formula	space group	theory	estimated E_gap with SO coupling [eV]
NbVW14	Cmmm	ML-DFT (r2SCAN)	0.00